Machine-learning estimates, not calculations

Task: estimate the ML-estimated r2SCAN+rVV10 result for Pnma Sr2Ge(001) on P-3m1 La2O2S(01-11).
Answer: interface separation energy 0.64 J/m^2